Neural-network predictions for real and hypothetical materials (not first-principles results).

compound; space group; case; method; remark; result
ScAlPoO6; P-31c; (0001) surface, from the bulk band edges; ML-r2SCAN; -; ionisation energy 8.76 eV
Ti3CuS6; P-3m1; -; ML-r2SCAN+rVV10; -; G 40.9 GPa
GaSc2Sr3O6; C2/m; -; ML-r2SCAN; -; bulk modulus B 113 GPa
ScZn on Si(001), with segregated Ga; -; -; ML-r2SCAN with HSE06 band edges; this method failed a lab check; n-type SBH 0.18 eV
Cd2SO6H2; C2/c; Mn-on-Cd substitution (Mn_{Cd}); ML-HSE06; further charges may be stable; (+/0) donor level above the valence band 1.30 eV
Sn9Ag3Co8Hf4; P41; -; ML-r2SCAN; -; unscreened plasma frequency 1.63 eV
tetragonal Fe2B(101)/orthorhombic La2TiO5(001); -; -; ML-r2SCAN+rVV10 with HSE06 band edges; this method failed a lab check; n-type SBH 1.37 eV
Ta2CuO6; P21/c; T = 300 K; ML-r2SCAN; -; lattice thermal conductivity without isotope scattering 5.2 W/mK
AlAg2BaSe4; I222; -; ML-r2SCAN+rVV10; -; predicted energy band gap 0.00 eV
C5H11NO; Fdd2; -; ML-r2SCAN+rVV10; -; bulk modulus B 12.1 GPa
Br solute in Ru at 800 K; -; -; ML-r2SCAN; -; Gibbs free energy of grain boundary segregation -1.54 eV
Sn3GaPt; Pnma; -; ML-HSE06+D3; -; predicted energy band gap 0.00 eV
Hg0.1875Mg0.8125S/In0.625Al0.375Sb interface, coherently strained to (001)-oriented GaAs; -; -; ML-HSE06 with spin–orbit coupling; this method failed a lab check; band offset VBM(Hg0.1875Mg0.8125S) − VBM(In0.625Al0.375Sb) -2.49 eV
PbTeI6; P-31c; -; ML-r2SCAN+rVV10; -; bulk modulus B 12.6 GPa
Mo2Cu10Nb3Rb5Se20; Aea2; -; ML-r2SCAN; -; bulk modulus B 20.4 GPa
CaCN2; R-3m; Ca–C antisite pair, charge: 0; ML-r2SCAN; -; energy cost of swapping two nearby atoms 5.59 eV
Zn3Al6Li3Ge3N13; P21; -; ML-HSE06; -; predicted energy band gap 4.29 eV
BaPdO5As; C2/c; -; ML-HSE06; -; predicted energy band gap 0.58 eV
Ta3YN6; P21/m; -; ML-r2SCAN, quasi-harmonic to first order; -; r2SCAN-calculated average linear thermal expansivity at T = 300 K 8.8 ppm/K
Be2SnSi2As2O; P-4m2; (113) surface; ML-r2SCAN; -; surface energy 0.77 J m⁻²
monolayer PtSe2 on TiTe2; -; -; ML-r2SCAN+rVV10 with HSE06 band edges; this method failed a lab check; n-type SBH 0.89 eV
CoGa4Sc6Mg5La3; C2/m; -; ML-r2SCAN; -; formation enthalpy -0.34 eV/atom
PdS2; P-1; -; ML-r2SCAN+rVV10; -; formation enthalpy -0.29 eV/atom
K0.5Na0.5NbO3/La0.5Y0.5ScO3 interface, coherently strained to (001)-oriented SrHfO3; -; -; an ML model of a dielectric-dependent hybrid with spin–orbit coupling; this method failed a lab check; band offset VBM(K0.5Na0.5NbO3) − VBM(La0.5Y0.5ScO3) 0.37 eV